| Compound | Space group | Method | Result |
|---|---|---|---|
| Rb₂CrO₄ (rubidium chromate) | Pnma, No. 62 | ML-r2SCAN shifted to the HSE06 gap | reciprocal dispersive power 22.5 |
| NbFeOsAl | F-43m | ML-DFT-r2SCAN | CB1–CB2 separation 0.26 eV |